tetragonal MoSr$_{3}$O$_{6}$ (No. 88) / ML-r2SCAN+U / shear modulus 43.8 GPa